# Values estimated by a neural network

Na₃YSe₃ [No. 148] by ML-r²SCAN => electron mass (in the ab plane) 1.23 m_e
ordered Hf₀.₅Ti₀.₅FeIrAl [No. 115] by ML-r²SCAN => cohesive energy 5.99 eV/atom
Y₂Cu₃Te₃Ru₂Pb [No. 15] by ML-r²SCAN => interband ε2 (5 eV) 9.3
Lu₂Se₂O [No. 166], temperature: 300 K by ML-r2SCAN+rVV10 => four phonon percent of heat carrying phonons scattering 8.8